These calculated values have been blurred a little, so none is exact

When In at a site normally held by Hf in the first coordination shell of substitutional Sr on the Hf site in monoclinic HfO2 [P21/c] is calculated with approximate HSE06 (remark: the host may rearrange around In_Hf–Sr_Hf(+2); the host may rearrange around Sr_Hf(+2)), the binding energy (positive if they attract) (In_Hf(0) + Sr_Hf(+2) → In_Hf–Sr_Hf(+2)) is 0.25 eV. We ran approximate HSE06 on one Mg atom in place of a host Si atom with Mg on the Si sublattice as its nearest neighbour in 4H-SiC (remark: Mg_Si–Mg_Si(-4) may not be converged; Mg_Si–Mg_Si can rearrange into a lower defect) and found that its thermodynamic -3/-4 level above the valence band is 2.22 eV. We ran approximate HSE06 on a nearest-neighbor pair of an extra, interstitial N atom and an Y_Al substitution in 2H-AlN and found that its neutral binding energy is 0.68 eV.